{"compound": "Ca4Au3Cu", "space_group": "Pmm2", "method": "ML-r²SCAN", "transverse wave speed cT [km/s]": 1.75}
{"compound": "SrMnPuO6", "space_group": "R-3c", "method": "ML-r2SCAN+U", "estimated minimum direct band gap [eV]": 1.52}